Output of a DFT surrogate for possibly hypothetical materials.

We ran ML-r2SCAN on Rh₂MnZn₃ (P4/mmm) and found that its universal elastic anisotropy index is 1.60. When Li2PtSe2 (Cmc21) is calculated with ML-r2SCAN, the phonon contribution to the Helmholtz free energy (T = 1000 K) is -375 meV/atom. When C6H8YNO9S (P-1) is calculated with ML-r2SCAN+rVV10, the cohesive energy is 5.02 eV per atom. We ran ML-r2SCAN on Ca2Pd4SZn3 (P-4m2) and found that its R at λ = 633 nm is 60.7 %.